Surrogate-model predictions

ML-HSE06 hybrid DFT run on hexagonal La2O3 (space group P-3m1), Li on La's site next to Si on La's site (remark: shallow levels aren't counted) finished: trap level E_t − E_v (−/+) = 1.3 eV